rock-salt CdSe; ML-r2SCAN meta-GGA; estimated bandgap energy: 0.04 eV
amorphous Si$_{0.64}$Y$_{0.23}$Ta$_{0.13}$O$_x$; an ML model of a learned potential; density ρ: 3.59 g cm⁻³
Ba$_3$Ge$_2$P$_4$ (space group P2$_1$/c); ML-r2SCAN meta-GGA; ε(0): 17.4
Ga$_{15}$La$_{16}$AsO$_{48}$ (space group R3); ML-r2SCANh; E$_f$: -2.92 eV/atom
a-Ta$_{0.7}$Ti$_{0.3}$O$_{2.35}$–GaN interface; ML-r2SCAN with hybrid band edges (remark: a learned potential made the glass; this method failed a lab check); electron tunneling barrier: 1.03 eV
Sr$_2$BaO$_3$ (space group Immm), hydrogen in an interstitial position, defect formation energy minimized over growth conditions; ML-r2SCAN with HSE06 band edges (remark: further charges may be stable); formation energy with the Fermi level at midgap: 0.68 eV
Al$_2$CuO$_4$ (space group I$\bar{4}$); ML-r2SCAN+U; elastic shear modulus: 42.7 GPa
Sn11Ir5O32 (space group Pmm2), (001) surface; ML-RPBE; DFT-RPBE adsorption energy E$_{ads}$ of O: 3.53 eV
Fe$_7$Sc$_4$Ge$_6$ (space group Im$\bar{3}$m); ML-r2SCAN meta-GGA; B$_0$: 116 GPa
Se$_9$S (space group P3$_1$21), evaluated at temperature T = 300 K; ML-r2SCAN+rVV10; κ$_{lat}$ without phonon-isotope scattering: 0.99 W/m-K
I41/amd Mg2NF(001) on I-42d CuInS2(103); ML-r2SCAN+rVV10 with HSE06 band edges; barrier height for holes going from Mg$_2$NF to CuInS$_2$: -0.65 eV
Co$_{12}$Ga$_4$Be$_9$Si$_2$B$_9$ (321) (space group Im$\bar{3}$m); ML-r2SCAN meta-GGA; electron work function: 4.64 eV
SrAl2Ge2O8 (space group C2/c); ML-r2SCAN meta-GGA; B$_0$: 74 GPa
AgVS$_2$N$_8$ (space group C2/m), evaluated at temperature T = 300 K; ML-r2SCAN+U; κ$_{lat}$ without phonon-isotope scattering: 2.01 W/m-K
GaIn$_8$Ge$_3$O$_{17}$ (space group Immm); ML-r2SCAN meta-GGA; estimated bandgap energy: 0.00 eV
La$_3$Ru$_2$ (0001) (space group R$\bar{3}$m); ML-RPBE; DFT-RPBE adsorption energy E$_{ads}$ of H: -0.56 eV
K$_2$GePtIClO$_{12}$ (space group P2$_1$2$_1$2$_1$); ML-r2SCAN meta-GGA (remark: without LO-TO splitting); highest-frequency Γ mode without LO–TO splitting: 1011 cm-1
amorphous SiO$_2$/HfO$_2$ stack with an oxide layer whose cations are 75% terbium and 25% neodymium; ML-r2SCAN meta-GGA (remark: a learned potential made the glass; this method failed a lab check; the HfO2 is largely crystalline); V$_t$ shift: -0.461 V
Nb$_2$U$_2$ScYB$_{12}$ (104) (space group P2$_1$); ML-RPBE; DFT-RPBE adsorption energy E$_{ads}$ of C: 1.40 eV
TaAl$_3$CuN$_5$ (101) (space group C222$_1$); ML-r2SCAN meta-GGA; γ$_{surf}$: 2.06 J m-2
TiAl/a-HfO$_2$ interface; ML-r2SCAN meta-GGA (remark: a learned potential made the glass; this method failed a lab check); effective work function: 3.63 eV
AmTl$_5$S$_4$ (101) (space group C2/m); ML-r2SCAN+rVV10; γ$_{surf}$: 0.32 J m-2
In$_6$Ca$_4$O$_{13}$ (space group Iba2); ML-r2SCAN meta-GGA; direction-averaged phonon thermal conductivity of the isotopically pure crystal at 300 K from the Boltzmann transport equation with r2SCAN: 3.13 W/m-K
SrF$_2$(110)–Ce(001) interface; ML-r2SCAN+rVV10 with HSE06 band edges; n-type Schottky barrier height: 1.93 eV
amorphous Si$_{0.56}$Al$_{0.27}$Sr$_{0.17}$O$_x$; ML-r2SCAN meta-GGA (remark: a learned potential made the glass); static relative permittivity: 6.39
Ca5BaO6 (space group C2/m), temperature: 300; ML-r2SCAN meta-GGA; direction-averaged phonon thermal conductivity of the isotopically pure crystal at 300 K from the Boltzmann transport equation with r2SCAN: 3.8 W/m-K
AgSbO$_3$/LaLuO$_3$ heterojunction, strained to BaSnO$_3$ (001); an ML model of a dielectric-dependent hybrid+SOC (remark: this method failed a lab check); barrier height for holes going from AgSbO$_3$ to LaLuO$_3$: 0.24 eV
Y$_5$Sn$_3$/GaAs(001) interface; ML-r2SCAN meta-GGA; γ$_{int}$: -0.95 J m-2
CuAs7PS7Br (space group P21/c); ML-HSE06 hybrid DFT; estimated bandgap energy: 2.47 eV
amorphous Sb–Te–Se (20 at.% Sb, 16 at.% Te and 64 at.% Se); ML-r2SCAN+rVV10 (remark: a learned potential made the glass); Young's modulus: 17.8 GPa
CuTlAs$_3$O$_9$ (space group Cc); ML-r2SCAN+U; conduction-band effective mass: 12.1 m_e
fcc Cu, isolated Co solute atom; ML-r2SCAN meta-GGA; solution energy E$_{sol}$ (elemental solute reference): 0.53 eV